Surrogate-model predictions

3C-SiC, 1NN complex of the Cu interstitial with the Cl-on-C substitution by estimated HSE06 => binding energy (positive if they attract) (Cl_C(+3) + Cu_i(+1) → Cl_C–Cu_i(+4)) -1.13 eV
hafnon (HfSiO4), complex of a single Ga atom replacing Hf and Ge at a site normally held by Hf at nearest-neighbour separation by ML-predicted HSE06 => charge-neutral pair binding energy 0.28 eV
A-La2O3, Sr occupying one La site as a nearest neighbour of the C_O substitutional defect by ML-predicted HSE06 => complex binding energy, C_O(+2) + Sr_La(-1) → C_O–Sr_La(+1) 0.57 eV
bulk 2H-WS2, N atom occupying a S site next to a Si atom occupying a W site by ML-estimated HSE06 => charge-conserving binding energy for N_S(-1) + Si_W(-1) → N_S–Si_W(-2) -0.45 eV